{"compound": "Ra2NpS6", "space_group": "P-1", "method": "ML-r2SCAN+rVV10", "magnetic moment [μB per atom]": 0.001}
{"compound": "NaY2S3", "space_group": "C2/m", "method": "ML-DFT (r2SCAN)", "estimated band gap with spin-orbit coupling [eV]": 0.01}